orthorhombic Y3Ge5 (011)/rhombohedral CuRhO2 (11-20) stack / ML-r2SCAN+rVV10 (remark: this method failed a lab check) / work of separation (WoS) 2.87 J/m²
cubic Fe (110)/cubic PtAl (110) stack / ML-r2SCAN+rVV10 (remark: this method failed a lab check) / work of separation (WoS) 3.92 J/m²
Fm-3m NaBr(100) on F-43m HgTe(111)B / ML-r2SCAN+rVV10 (remark: this method failed a lab check) / work of separation (WoS) 0.23 J/m²
P42/mnm TaO2(100) on Fm-3m SrO(100) / ML-r2SCAN+rVV10 (remark: this method failed a lab check) / work of separation (WoS) 0.47 J/m²
stannite-type Cu2CdGeTe4 (001)/hexagonal SrP (10-10) stack, fit 2 / ML-r2SCAN+rVV10 (remark: this method failed a lab check) / work of separation (WoS) 1.10 J/m²
cubic GaSb (110)/cubic GaP (110) stack / ML-r2SCAN+rVV10 (remark: this method failed a lab check) / work of separation (WoS) 0.81 J/m²
tetragonal TaP (001)/hexagonal Ti2InN (0001) stack, fit 2 / ML-r2SCAN+rVV10 (remark: this method failed a lab check) / work of separation (WoS) 5.24 J/m²
bcc Cs (110)/sillenite-type Bi12GeO20 (100) stack / ML-r2SCAN+rVV10 (remark: this method failed a lab check) / work of separation (WoS) 0.83 J/m²
P6/mmm NbB2(10-11) on C2/m Lu2Si2O7(110) / ML-r2SCAN+rVV10 (remark: this method failed a lab check) / work of separation (WoS) 1.06 J/m²
Pnma SrCaSi(001) on Pn-3m SiC2N4(111) / ML-r2SCAN+rVV10 (remark: this method failed a lab check) / work of separation (WoS) 1.50 J/m²
orthorhombic PtSi (100)/cubic AlP (110) stack / ML-r2SCAN+rVV10 (remark: this method failed a lab check) / work of separation (WoS) 1.78 J/m²
cubic BaSnO3 (100)/orthorhombic GeS (100) stack / ML-r2SCAN+rVV10 (remark: this method failed a lab check) / work of separation (WoS) 0.94 J/m²
cubic TiIr3 (111)/trigonal Si3N4 (10-10) stack / ML-r2SCAN+rVV10 (remark: this method failed a lab check) / work of separation (WoS) 3.06 J/m²
hexagonal GaS (0001)/monoclinic ZrTe3 (001) stack / ML-r2SCAN+rVV10 (remark: this method failed a lab check) / work of separation (WoS) 0.22 J/m²
hexagonal NbN (10-10)/cubic ScPtSb (110) stack / ML-r2SCAN+rVV10 (remark: this method failed a lab check) / work of separation (WoS) 1.63 J/m²
P42/mnm MgF2(100) on I-42m NiSi3P4(100) / ML-r2SCAN+rVV10 (remark: this method failed a lab check) / work of separation (WoS) 0.27 J/m²
orthorhombic BaZnOS (010)/tetragonal BaTiO3 (100) stack / ML-r2SCAN+rVV10 (remark: this method failed a lab check) / work of separation (WoS) 0.74 J/m²
rhombohedral KLaO2 (10-14)/double perovskite Ca3WO6 (010) stack / ML-r2SCAN+rVV10 (remark: this method failed a lab check) / work of separation (WoS) 0.90 J/m²
R-3c AlF3(01-12) on P63/mmc MoS2(0001), fit 2 / ML-r2SCAN+rVV10 (remark: this method failed a lab check) / work of separation (WoS) 0.19 J/m²
bct In (001)/tetragonal BaTiO3 (110) stack / ML-r2SCAN+rVV10 (remark: this method failed a lab check) / work of separation (WoS) 0.68 J/m²
R3m MoS2(0001) on Pmn21 Cu2ZnSiS4(110) / ML-r2SCAN+rVV10 (remark: this method failed a lab check) / work of separation (WoS) 0.29 J/m²
orthorhombic Ir2Si (100)/rhombohedral RbLuS2 (0001) stack, fit 2 / ML-r2SCAN+rVV10 (remark: this method failed a lab check) / work of separation (WoS) 0.55 J/m²
vacancy-ordered double perovskite Cs2ZrCl6 (111)/monoclinic ZnV2O6 (001) stack / ML-r2SCAN+rVV10 (remark: this method failed a lab check) / work of separation (WoS) 0.33 J/m²
B3 BeTe (100)/orthorhombic Ag3Sn (100) stack / ML-r2SCAN+rVV10 (remark: this method failed a lab check) / work of separation (WoS) 1.08 J/m²